# Output of a DFT surrogate for materials that may not exist (not first-principles results)

formula	symmetry	system	method	remark	result
Rb1 S2 Sc1	R3̄m	V_S center	ML-DD-RSH-CAM	further charges may be stable	(+/0) level relative to the valence band maximum 3.07 eV
R-3c AlF3(01-12) on Cmc21 Bi2GeO5(100)	-	-	ML-r2SCAN+rVV10	this method failed a lab check	work of separation W_sep 1.37 J/m^2